Fe(100) (Im-3m)/Ca<sub>4</sub>Bi<sub>2</sub>O(001) (I4/mmm) junction | ML-r²SCAN+rVV10 (remark: this method failed a lab check) | work of interfacial separation 1.2 J/m^2
IrSi(011) (Pnma)/Ba<sub>3</sub>SnO(110) (Pm-3m) junction | ML-r²SCAN+rVV10 (remark: this method failed a lab check) | work of interfacial separation 1.5 J/m^2
Ho<sub>2</sub>O<sub>2</sub>Se(0001) (P-3m1)/WS<sub>2</sub>(0001) (P6<sub>3</sub>/mmc) junction | ML-r²SCAN+rVV10 (remark: this method failed a lab check) | work of interfacial separation 0.4 J/m^2
RbTmO<sub>2</sub>(10-14) (R-3m)/HgF<sub>2</sub>(111) (Fm-3m) junction | ML-r²SCAN+rVV10 (remark: this method failed a lab check) | work of interfacial separation 1.1 J/m^2